{"compound": "RuCuP", "space_group": "Pnma, orthorhombic", "method": "ML-r2SCAN meta-GGA", "bulk resistivity × electron mean free path [×10⁻¹⁶ Ω m²]": 19.7}
{"compound": "MnInO₄", "space_group": "I4₁/a, tetragonal", "method": "ML-HSE06 hybrid DFT", "α_e [Å³ per formula unit]": 9.1}
{"compound": "GdInO₃(11-20) (P6₃cm)/CdGeAs₂(100) (I-42d) interface", "method": "ML-r2SCAN+rVV10 with HSE06 band edges", "remark": "4f levels left out", "electron barrier from CdGeAs₂ into GdInO₃ [eV]": 0.38}
{"compound": "ScGeTe₃", "space_group": "R-3, rhombohedral", "method": "ML-r2SCAN+rVV10", "phonon cutoff frequency [1/cm]": 292}
{"compound": "SrAl4Se7", "space_group": "Pc", "method": "ML-r2SCAN+rVV10", "lattice vibrational free energy at 600 K [meV per atom]": -158}
{"compound": "CdVMnSb", "space_group": "Imm2, orthorhombic", "method": "ML-r2SCAN meta-GGA", "single-crystal elastic constant C66 [GPa]": 43.2}
{"compound": "SrZn2N2", "space_group": "P-3m1", "system": "at 300 K", "method": "ML-r2SCAN meta-GGA", "lattice thermal conductivity [W/m-K]": 8.5}
{"compound": "In2Se3", "space_group": "Cc", "system": "B on In's site, in the growth that favours it most", "method": "ML-r2SCAN+rVV10 with HSE06 band edges", "remark": "further charges may be stable", "formation energy E_f of the defect with charge -1 for a Fermi level at the top of the valence band [eV]": 3.04}
{"compound": "Al₃FeRh", "space_group": "Pnma, orthorhombic", "method": "ML-r2SCAN meta-GGA", "mean-field estimate of the ordering temperature [K]": 657}
{"compound": "SrZnTeO₃Cl₂", "space_group": "Pnma, orthorhombic", "method": "ML-r2SCAN with spin–orbit coupling", "valence-band spin-splitting constant [eV Å]": 0.0000}
{"compound": "In₄Al₄Y₃", "space_group": "Immm, orthorhombic", "method": "ML-r2SCAN meta-GGA", "transverse speed of sound [km/s]": 2.35}
{"compound": "AgIr₂Mg₃", "space_group": "P4/mmm, tetragonal", "method": "ML-r2SCAN meta-GGA", "reflectivity at the dip wavelength [%]": 55.7}